Task: estimate the ML-r²SCAN+rVV10 with HSE06 band edges result for the Ta(111)/1L HfS$_{2}$ contact (remark: this method failed a lab check).
Answer: n-type Schottky barrier 0.45 eV

Q: What does ML-r²SCAN+rVV10 give for the Pt$_{2}$InSe$_{3}$ bilayer (remark: this method failed a lab check)?
A: The work of separation is 0.539 J m⁻².

Task: estimate the ML-r²SCAN+U result for Ni$_{2}$Mn$_{3}$Ti(PO$_{4}$)$_{6}$ in P1.
Answer: bulk modulus K 143 GPa

Q: What does ML-r²SCAN+rVV10 give for Zn2CdTe2Se in P21/m?
A: The lattice contribution to the thermal conductivity at room temperature (directional average, single isotope per element, r2SCAN + BTE) is 3.9 W/m·K.

Q: What does ML-HSE06 on a learned potential's paths give for O migration by the vacancy mechanism in Mg4SeO3 in P-43m (charge: -2, path: the easiest)?
A: The migration barrier is 1.64 eV.

Task: estimate the ML-r2SCAN result for amorphous CoFeB alloy (atomic ratio Co:Fe:B = 57:23:20) (remark: a learned potential made the glass; the modulus is about 15% above a fully relaxed glass's).
Answer: E 181 GPa

Task: estimate the ML-r2SCAN result for amorphous As67Al29Mg4 oxynitride with 33% N (remark: a learned potential made the glass).
Answer: formation energy -1.70 eV atom⁻¹

Task: estimate the ML-r2SCAN result for Bi$_{2}$CuRuO$_{6}$ in P2$_{1}$/c.
Answer: electron effective mass m* 2.34 m0

Task: estimate the ML-r2SCAN result for PbTiO$_{3}$ in Amm2.
Answer: ΔE$_{f}$ -2.54 eV atom⁻¹

Task: estimate the ML-r2SCAN result for SrAl2C2 in Fddd (remark: without LO-TO splitting).
Answer: highest-frequency Γ mode without LO–TO splitting 748 1/cm

Task: estimate the ML-HSE06 result for Ca$_{3}$Be$_{3}$CdC$_{2}$N$_{2}$ in P$\bar{3}$c1.
Answer: predicted band-gap energy 0.62 eV

Task: estimate the ML-r²SCAN+rVV10 with HSE06 band edges result for O on Sb's site in BaMg2Sb2 in P-3m1 (remark: further charges may be stable).
Answer: E(0/-1) - E$_{VBM}$ 1.25 eV